A fitted model's guesses for known or invented materials (not calculations):

Q: What does ML-r2SCAN give for CuZn4S4F (space group P2_13)?
A: The effective mass (holes) is 2.41 m0.

Task: estimate the ML-r2SCAN result for Pb3P4O13 (space group P-1).
Answer: effective mass (holes) 4.5 m0

Task: estimate the ML-r2SCAN+rVV10 result for SrCa2Tl3Se3I3 (space group R3m).
Answer: effective mass (holes) 0.66 m0

Task: estimate the ML-r2SCAN result for CaSm4CuSb3S12 (space group C2/c).
Answer: effective mass (holes) 3.03 m0

Task: estimate the ML-r2SCAN+rVV10 result for ZrHg6Te2Se6S3 (space group P3221).
Answer: effective mass (holes) 1.33 m0

Task: estimate the ML-r2SCAN result for Be2Al5Sn2N9 (beryllium aluminum tin nitride) (space group P4_2).
Answer: effective mass (holes) 1.70 m0

Q: What does ML-r2SCAN+U give for Ca2YCu2MnO7 (space group Ima2)?
A: The effective mass (holes) is 0.92 m0.

Task: estimate the ML-r2SCAN+rVV10 result for Y3Ag3ZrTe8 (yttrium silver zirconium telluride) (space group R-3m).
Answer: effective mass (holes) 0.309 m0

Q: What does ML-r2SCAN+rVV10 give for C20H26B4CoO8 (space group P-1)?
A: The effective mass (holes) is 22.5 m0.

Task: estimate the ML-r2SCAN result for TlAg2BiS4 (space group I222).
Answer: effective mass (holes) 0.49 m0

Task: estimate the ML-r2SCAN result for CsBeNbSe4 (cesium beryllium niobium selenide) (space group I-4).
Answer: effective mass (holes) 1.32 m0

Task: estimate the ML-r2SCAN+rVV10 result for SnYAuSe3 (space group Cmcm).
Answer: effective mass (holes) 0.48 m0

Q: What does ML-r2SCAN+rVV10 give for BaDyCuSe3 (barium dysprosium copper selenide) (space group P1)?
A: The effective mass (holes) is 0.84 m0.

Q: What does ML-r2SCAN+U give for Ca2NiIrO6 (calcium nickel iridium oxide) (space group P2_1/c)?
A: The effective mass (holes) is 3.9 m0.

Task: estimate the ML-r2SCAN result for Sb(SeO3)F (space group P-1).
Answer: effective mass (holes) 2.27 m0

Task: estimate the ML-r2SCAN+rVV10 result for Cs2TaAsS7 (space group P-1).
Answer: effective mass (holes) 5.6 m0

Task: estimate the ML-r2SCAN result for Ba6SrYBi3O8 (space group Cmcm).
Answer: effective mass (holes) 0.47 m0

Task: estimate the ML-r2SCAN result for Sr2YNi2AlO7 (space group Ima2).
Answer: effective mass (holes) 1.07 m0

Q: What does ML-r2SCAN give for LaGdYSbO6 (space group R-3)?
A: The effective mass (holes) is 1.78 m0.

Task: estimate the ML-r2SCAN+U result for NiTi2(AsO4)3 (space group P-1).
Answer: effective mass (holes) 10.9 m0

Task: estimate the ML-r2SCAN result for LiIn(ZrAs2)2 (space group Pbcn).
Answer: effective mass (holes) 0.40 m0

Q: What does ML-r2SCAN give for TiPN3 (space group P-1)?
A: The effective mass (holes) is 1.22 m0.

Q: What does ML-r2SCAN, averaged at 300 K, over all directions give for CuAlGeSe4 (space group I-4)?
A: The average hole effective mass is 1.01 m0.

Q: What does an ML model of a calculation of effective masses (r2SCAN on HSE06's structure, without spin-orbit coupling) give for Pt6PbO12 (platinum lead oxide) (space group P1)?
A: The average hole effective mass is 2.36 m0.

Task: estimate the ML-r2SCAN+rVV10 result for InO3 (indium oxide) (space group Aea2).
Answer: effective mass (holes) 2.77 m0

Task: estimate the ML-r2SCAN+rVV10 result for Gd3Lu2Tl5Se10 (gadolinium lutetium thallium selenide) (space group R-3m).
Answer: effective mass (holes) 0.304 m0

Q: What does ML-r2SCAN give for MnRh2S4 (manganese rhodium sulfide) (space group P1)?
A: The effective mass (holes) is 2.69 m0.

Task: estimate the ML-r2SCAN+rVV10 result for Ra2ZrSe4 (radium zirconium selenide) (space group I4/mmm).
Answer: effective mass (holes) 0.91 m0

Task: estimate the ML-r2SCAN+U result for Mg3LaMn2Ti2O12 (space group P1).
Answer: effective mass (holes) 3.5 m0

Q: What does ML-r2SCAN+U give for MgV2O6 (space group C2/c)?
A: The effective mass (holes) is 4.6 m0.

Task: estimate the ML-r2SCAN+rVV10 result for Tl2CeCl6 (space group P21/c).
Answer: effective mass (holes) 3.4 m0

Task: estimate the ML-r2SCAN+rVV10, averaged at 300 K result for Cs3Sc(PO4)2 (space group P2_1).
Answer: average hole effective mass 18.7 m0